Estimates, from a fitted model

For each compound: ML-estimated thermal conductivity [W/mK]; ML-estimated Debye temperature [kelvins]; ML-estimated enthalpy of formation from the elements [eV/atom]; ML-estimated Young's modulus [GPa]; ML-estimated modulus of compression [GPa]
PdSc9Zn7, 17 348 -0.49 107 80
K3AlTe3, 0.78 148 -1.12 18.3 15.1
AgSe, 2.3 152 -0.10 29.9 40.8
Sr2.7805Ba0.1775Mn0.003Fe0.099Al1.94Si3O12, 4.1 621 -3.40 195 139
PPtTe, 6.8 275 -0.47 138 121
Pt0.08Ag0.92I [F-43m], 0.26 111 -0.29 19.3 26.5
Al3Cd4ErO10, 2.6 411 -2.53 140 151
Mg0.74Zn0.26O, 10 767 -2.78 269 160
Sr2ZrO4, 2.8 487 -3.51 172 125
GeS3, 3.4 217 -0.35 26.3 13.8
Ge0.75Sn0.25 [Fd-3m], 9 305 0.02 93 67
Si2Bi2O7, 2.3 362 -2.27 107 72
MoTeZr, 13 280 -0.58 129 88
Tm2Ge1.97Si0.03O7 [P41212], 3.8 452 -2.96 181 155
Ca5Ga2Sn6, 12 245 -0.57 61 47.2
CdF7PdRb, 1.3 241 -2.10 45.0 35.5